Estimates for ideal, clean interfaces

[estimated r²SCAN+rVV10] R32 Ni3S2(10-11) on Fm-3m TaC(100): interface separation energy = 1.5 J/m^2
[estimated r²SCAN+rVV10] Pd(001)/wurtzite-type BeO(112̄0) stack (remark: this method failed a lab check: a work of adhesion's change between two substrates): work of interfacial separation per unit area = 0.9 J/m^2
[estimated r²SCAN+rVV10] cubic TmMg(100) on top of orthorhombic AlGaN₂(110) [wurtzite (10-10)] (remark: this method failed a lab check: work of separation): interface separation energy = 3 J/m^2
[estimated r²SCAN+rVV10] hexagonal CaIn₂P₂(0001) on top of M-fergusonite PrNbO₄(221̄): interface separation energy = 1.1 J/m^2
[estimated r²SCAN+rVV10] cubic Co₂MnSi(111) on top of hexagonal close-packed Lu(0001): interface separation energy = 4.2 J/m^2
[estimated r²SCAN+rVV10] hexagonal Zn(0001) on top of tetragonal TiAlN₂(001) [rock salt (100)]: interface separation energy = 1.6 J/m^2
[estimated r²SCAN+rVV10] bcc Cs(100) on top of tetragonal CoPt(001): interface separation energy = 1.3 J/m^2
[estimated r²SCAN+rVV10] monoclinic ZrTe₃(001) on top of cubic HfO₂(110) (remark: this method failed a lab check: work of separation): interface separation energy = 0.5 J/m^2
[estimated r²SCAN+rVV10] cubic MgPd(111) on top of CuAu-type NbIr(101): interface separation energy = 3.3 J/m^2
[estimated r²SCAN+rVV10] hexagonal MoP(101̄0) on top of hexagonal WS₂(0001) (remark: this method failed a lab check: work of separation): interface separation energy = 0.3 J/m^2
[estimated r²SCAN+rVV10] AlB2-type YbSi₂(112̄0) on top of TiSi₂(001) (Fddd): interface separation energy = 2.2 J/m^2
[estimated r²SCAN+rVV10] bcc Cr(100) on top of tetragonal K₂HgO₂(001) (remark: this method failed a lab check: work of separation): interface separation energy = 0.3 J/m^2
[estimated r²SCAN+rVV10] body-centered cubic V(110) on top of trigonal Zr₅Te₆(112̄0): interface separation energy = 2.8 J/m^2
[estimated r²SCAN+rVV10] WC-type ZrTe(112̄0) on top of scheelite-type CaWO₄(101) (remark: this method failed a lab check: work of separation): interface separation energy = 0.7 J/m^2
[estimated r²SCAN+rVV10] Fm-3m Co2FeAl(100) on Pnma ZrPtGe(100): interface separation energy = 4.4 J/m^2
[estimated r²SCAN+rVV10] trigonal Ta₂C(011̄1) on top of body-centered cubic V(100): interface separation energy = 4.7 J/m^2
[estimated r²SCAN+rVV10] tetragonal Ti₅Se₄(100) on top of SiO₂(100) (P4₁2₁2) (remark: this method failed a lab check: work of separation): interface separation energy = 1.7 J/m^2
[estimated r²SCAN+rVV10] I4/mmm NbGa3(101) on P63/mmc MoTe2(0001) (remark: this method failed a lab check: work of separation): interface separation energy = 0.6 J/m^2
[estimated r²SCAN+rVV10] cubic PbTiO₃(100) on top of orthorhombic Ba₂PdF₆(100): interface separation energy = 1.5 J/m^2
[estimated r²SCAN+rVV10] hexagonal TaB₂(101̄2) on top of tetragonal InBi(001): interface separation energy = 1.7 J/m^2
[estimated r²SCAN+rVV10] Pca21 HfO2(110) on R-3c GaF3(01-12): interface separation energy = 1.2 J/m^2
[estimated r²SCAN+rVV10] tetragonal HfSiS(001) on top of body-centered cubic Li(111): interface separation energy = 1.1 J/m^2
[estimated r²SCAN+rVV10] γ-Ni(110) on top of cubic PtAl(100): interface separation energy = 3.6 J/m^2
[estimated r²SCAN+rVV10] C2/m NbAs2(20-1) on F-43m AlAs(110) (remark: this method failed a lab check: work of separation): interface separation energy = 1.1 J/m^2
[estimated r²SCAN+rVV10] Fm-3m CoSi2(111) on R-3m CuAlO2(11-20) (remark: this method failed a lab check: work of separation): interface separation energy = 1.2 J/m^2
[estimated r²SCAN+rVV10] orthorhombic FeAl₆(001) on top of trigonal Ag₂F(011̄1): interface separation energy = 2.3 J/m^2
[estimated r²SCAN+rVV10] Pm-3m Fe4N(100) on P63/mcm Zr5Si3(10-10): interface separation energy = 4.3 J/m^2
[estimated r²SCAN+rVV10] cubic ScPtSb(100) on top of cubic ZnTe(110): interface separation energy = 0.8 J/m^2
[estimated r²SCAN+rVV10] Fm-3m Rh(110) on P63/m Nb3S4(10-10): interface separation energy = 2.6 J/m^2
[estimated r²SCAN+rVV10] bct In(101) on top of cubic TiRu(100): interface separation energy = 3.8 J/m^2
[estimated r²SCAN+rVV10] hexagonal Hf(0001) on top of hexagonal CdS(0001)A (remark: this method failed a lab check: work of separation): interface separation energy = 2.8 J/m^2
[estimated r²SCAN+rVV10] Fm-3m ZrN(100) on P63/mmc Sr(0001): interface separation energy = 1 J/m^2